Estimated by a model fitted to DFT

ML-r2SCAN+rVV10 run on I4/mmm MoSi2(110) on P63/mmc BaAgP(11-20) (remark: this method failed a lab check: work of separation) finished: interface separation energy = 1.69 J/m²
ML-r2SCAN+rVV10 run on V(110)/Al-terminated AlB2(0001) interface (remark: this method has passed no lab check, and failed one on pairs that react) finished: work of interfacial separation per unit area = 4.18 J/m²
ML-r2SCAN+rVV10 run on Pm-3m HoHg(110)/Fm-3m Ag(100) interface finished: interface separation energy = 2.06 J/m²
ML-r2SCAN+rVV10 run on P4/mbm Nb3B2(100)/Pm-3m YPd3(100) interface finished: interface separation energy = 4.19 J/m²